Learned estimates of DFT results for real and hypothetical materials (not first-principles results):

We ran ML-DFT (r2SCAN) on CsCd4Ge5O14(OH) (P-1) and found that its valence-band hole effective mass is 10.1 m0.